In place of calculations or measurements, all entries below give a machine-learned model's estimate of what the named method would yield. Some random noise has been added.

The ML-estimated r²SCAN number for the interface segregation energy (referenced to the dopant inside the semiconductor, negative if the best interface site attracts it) of the Cr_i defect placed at the ScGa$_2$-on-SiGe(100) interface (remark: an idealized interface) is -1.7 eV.
For a substitutional Bi atom where potassium (bcc) meets silicon(111) (remark: an idealized interface), ML-estimated r²SCAN gives the best-site segregation energy as -2.0 eV.
For B at a site normally held by Si at the interface of ditantalum silicide on silicon(100) (remark: an idealized interface), the ML-estimated r²SCAN minimum segregation energy (interface minus semiconductor interior, at the most favourable site) is -1.0 eV.
[ML-estimated r²SCAN] The segregation energy per atom (most stable interface position minus a position inside the semiconductor) for Se substituting for Si at the interface of scandium monogermanide on silicon(100) (remark: an idealized interface) is about -3.9 eV.
ML-estimated r²SCAN interface segregation energy for the HfRh (relaxed from COD 1522742)/germanium(100) heterointerface hosting the Te_Ge substitutional defect (remark: an idealized interface): -1.87 eV.
In the ML-estimated r²SCAN description of the a-Ta$_{0.8}$B$_{0.2}$O$_{2.3}$/Si$_3$Ge(001) heterointerface hosting a substitutional Mg atom (remark: an idealized interface; a learned potential made the glass), the interfacial segregation energy (energy at the preferred interface site, taking the semiconductor interior as zero) is about -2.64 eV.
Note that the ML-estimated r²SCAN segregation energy (final minus initial energy as the dopant leaves the semiconductor interior for the best interface site) for a single Cl interstitial at the interface that silicon(100) forms with ScPt$_3$ (remark: an idealized interface) is -2.78 eV.
The value we adopt for the ML-estimated r²SCAN interface segregation energy (lowest-energy interface site minus semiconductor bulk site) of a single vanadium interstitial at the junction of tungsten diboride (relaxed from COD 1510852) and silicon(111) (remark: an idealized interface) is -3.07 eV.
Property: dopant segregation energy; system: one Te atom in place of a host Ge atom at an interface site in the hafnium digermanide/germanium(100) stack (remark: an idealized interface); ML-estimated r²SCAN value: about -3.09 eV.
The ML-estimated r²SCAN interface segregation energy (lowest-energy interface site minus semiconductor bulk site) for substitutional Bi on the Si site at the buried interface of strontium monosilicide-covered SiGe(110) (remark: an idealized interface) is -1.7 eV.
The segregation energy (negative when the best interface site is more stable than a site inside the semiconductor) for the Mn_i defect located at the SiGe(110)/calcium boundary (remark: an idealized interface), according to ML-estimated r²SCAN, is about -0.80 eV.
ML-estimated r²SCAN interfacial segregation energy for one Sc atom in an interstitial position where YPt$_3$ meets germanium(110) (remark: an idealized interface): -2.43 eV.
